LaCoSeO6 (P312)
functional: ML-r2SCAN+U
maximum longitudinal piezoelectric voltage coefficient g33*: 20 mV m/N